Surrogate-model predictions for possibly hypothetical materials (not first-principles results)

ML-r2SCAN meta-GGA gives CoFe4Zn5 [P4/mmm] a characteristic Debye temperature Θ of 377 K. ML-r²SCAN with HSE06 band edges gives Rh_{S} in copper zinc germanium sulfide (Cu2ZnGeS4) [I-42m] (remark: further charges may be stable) a trap depth Ec − Et (0/1−) of 0.55 eV. ML-r²SCAN+rVV10 gives Fm-3m Ag(100) on Pnna GeAsSe(001), fit 2 an interfacial dipole of -0.08 eV. ML-HSE06 hybrid DFT predicts that H_{i} in AgZn2AlO4 (silver zinc aluminum oxide) [I-42m] (remark: further charges may be stable) has a donor ionization energy (1+/0) of 0.04 eV. ML-r2SCAN meta-GGA predicts that the Zr-V-Zn compound ZrV5Zn2 [P-4m2] has a cell volume per atom of 15.1 Å³/atom. ML-r2SCAN meta-GGA gives Pd6InSb [P4/mmm] a C13 of 138 GPa. ML-r2SCAN meta-GGA predicts that the La-Rh compound La13Rh2 [P-1] has an ωp,min of 1.55 eV. ML-r2SCAN meta-GGA predicts that the Ca-Pd-Ga compound CaPd3Ga [Cmcm] has an interband part of Im ε(ω) at a photon energy of 0.5 eV of 63. ML-r2SCAN meta-GGA predicts that CaZnSnO4 (calcium zinc tin oxide) [Imma] has an E_CB2 − E_CB1 of 2.81 eV. ML-r2SCAN meta-GGA gives Hf8Sn4PtN3 [P-3m1] an imaginary relative permittivity (2nk) at 633 nm of 18.2. ML-r2SCAN meta-GGA gives the Ag-Ga-In compound AgGa2In [Fm-3m] an imaginary relative permittivity (2nk) at 633 nm of 19.2. ML-r²SCAN+rVV10 gives MgSe2O6F2 [P-3] a Debye temperature from the first moment of the phonon density of states of 773 K. ML-r²SCAN+rVV10 and r²SCAN gives CaTa2O5(OH)2 [Amm2] a maximum e31,f of a clamped film of 0.94 C m⁻². ML-r2SCAN meta-GGA predicts that the Mn-Cu compound Mn2Cu [P-3m1] has a lightness in the CIE L*a*b* color space of 75.3. ML-r2SCAN meta-GGA gives TbMnGa4Ni2Ge [Pm] (remark: 4f moments left out) a max. atomic moment of 3.37 Bohr magnetons. ML-r²SCAN+U shifted to the HSE06 gap predicts that Ni3Sn3Bi2B4O18 [P21/c] has a refractive index in the long-wavelength limit of 1.99. ML-r2SCAN meta-GGA gives Y2Mg14Sc7Ag14Ru [P6/m] an unscreened intraband plasma energy of 2.93 eV. ML-r²SCAN with HSE06 band edges gives V_{Mg} in MgHg4S5 (magnesium mercury sulfide) [P3m1] (in the growth that favours it most) (remark: further charges may be stable) a defect formation energy ΔHD,q (q = +2, EF = EV) of 0.72 eV. ML-r²SCAN shifted to the HSE06 gap predicts that Re6GaAs13 (rhenium gallium arsenide) [I212121] has an E_onset (direct absorption, α = 10/μm) of 1.57 eV. ML-r2SCAN meta-GGA predicts that SiH [Pc] has a speed of sound (longitudinal) of 5.08 km/s. ML-r²SCAN+U gives Al3Cr5In2F30 (aluminum chromium indium fluoride) [P-31m] a density of states effective mass of holes of 17.8 mₑ. ML-r²SCAN+rVV10 predicts that CsK3Ag2Bi2 [Pm] has a cohesive energy (E_coh) of 2.26 eV per atom. ML-r2SCAN meta-GGA predicts that the Ca-Pd-Sn compound Ca3Pd4Sn [I4/mmm] has a C33 of 102 GPa. ML-r2SCAN meta-GGA predicts that BaPtP2Si [I4mm] has a cohesive energy (E_coh) of 4.63 eV per atom.